Machine-learning estimates, not calculations

ML-predicted r2SCAN gives the Ti_B–V_B complex with charge -1 in BAs in F-43m (zinc-blende) an energy barrier for diffusion (excluding formation) of 3.66 eV. ML-HSE06 predicts that migration of interstitial Mn in HfO2 in Pca21 (polar orthorhombic, charge +4) has an energy barrier for diffusion (excluding formation) of 2.7 eV.